Machine-learning estimates, not calculations

| compound | symmetry | system | method | remark | result |
|---|---|---|---|---|---|
| 2H-WSe2 | - | Ga on W's site next to interstitial Fe | ML-predicted HSE06 | - | binding energy (positive if they attract) (Fermi level at the conduction band's bottom) 1.37 eV |
| SiGe, ordered as zinc blende (the real alloy is random) | - | extra Co atom between lattice sites with an extra Mn atom between lattice sites as its nearest neighbour | ML-HSE06 | - | binding energy (positive if they attract) (Co_i(+1) + Mn_i(+1) → Co_i–Mn_i(+2)) 0.11 eV |
| diamond (C) | - | complex of an extra, interstitial carbon atom and a nickel interstitial | ML-estimated HSE06 | shallow levels aren't counted | -1/-2 charge-state transition energy above the VBM 5.19 eV |
| hexagonal La2O3 | P-3m1 | N on the O sublattice with one N atom in an interstitial position as its nearest neighbour | estimated HSE06 | shallow levels aren't counted | +1/0 thermodynamic level (from VBM) 2.53 eV |
| wurtzite BeO | P63mc | Te on O's site next to a vacancy of O | surrogate HSE06 | - | binding energy (positive if they attract) (Te_O(+1) + v_O(+2) → Te_O–v_O(+3)) 0.33 eV |
| zinc-blende InP | F-43m | B_In-Li_i complex | ML-estimated HSE06 | - | binding energy of the pair in charge state +1 0.02 eV |
| AlAs | F-43m | S in interstitial configuration [-2], zinc-blende | estimated r2SCAN | - | migration barrier 1.34 eV |
| 4H-SiC | P63mc | Ga-on-C substitution as a nearest neighbour of Sc substituting for Si | ML-estimated HSE06 | - | stabilization energy of the pair in Ga_C(+1) + Sc_Si(0) → Ga_C–Sc_Si(+1) 1.41 eV |